# Approximate values from a learned model for materials that may not exist

Zr6CoMg2 (P-62m); ML-r2SCAN meta-GGA; stiffness matrix element C<sub>33</sub>: 128 GPa
monoclinic Ga<sub>3</sub>Mg<sub>2</sub>Cu<sub>4</sub> (No. 12); ML-r2SCAN meta-GGA; stiffness matrix element C<sub>33</sub>: 145 GPa
tetragonal ScPt<sub>2</sub>Au (No. 123); ML-r2SCAN meta-GGA; stiffness matrix element C<sub>33</sub>: 279 GPa
monoclinic YRhPt<sub>4</sub>Ge<sub>2</sub> (No. 5); ML-r2SCAN meta-GGA; stiffness matrix element C<sub>33</sub>: 234 GPa
hexagonal Sc<sub>2</sub>IrPd<sub>2</sub> (No. 187); ML-r2SCAN meta-GGA; stiffness matrix element C<sub>33</sub>: 219 GPa
tetragonal Fe<sub>8</sub>TcRu<sub>7</sub>Pt<sub>32</sub> (No. 123); ML-r2SCAN meta-GGA; stiffness matrix element C<sub>33</sub>: 369 GPa
hexagonal Ra<sub>5</sub>Re<sub>3</sub>O<sub>15</sub>Br (No. 185); ML-r2SCAN meta-GGA; stiffness matrix element C<sub>33</sub>: 85 GPa
monoclinic Zr<sub>2</sub>ZnPt (No. 11); ML-r2SCAN meta-GGA; stiffness matrix element C<sub>33</sub>: 186 GPa